Estimates for ideal, clean interfaces

We ran ML-predicted r2SCAN+rVV10 on Cu₂CdSiTe₄ (001) [I-42m]/AgGaSe₂ (101) [I-42d] and found that its work of interfacial separation is 0.4 J/m^2. When Ta (100) [Im-3m]/Na (100) [Im-3m] is calculated with ML-predicted r2SCAN+rVV10, the work of interfacial separation is 1.1 J/m^2.